Surrogate-model predictions for real and hypothetical materials.

## Th3Ir4Ge4 [Immm]
ML-r2SCAN meta-GGA results
interband ε2 (2 eV): 16

## HfZr₅As₂SeS₇ [Imm2, No. 44]
ML-r2SCAN meta-GGA results
interband ε2 (2 eV): 5.7

## HfIrGa₅ [P4/mmm, No. 123]
ML-r2SCAN meta-GGA results
interband ε2 (2 eV): 18

## Nb₃Mn₈Ru [P3m1, No. 156]
ML-r2SCAN meta-GGA results
interband ε2 (2 eV): 30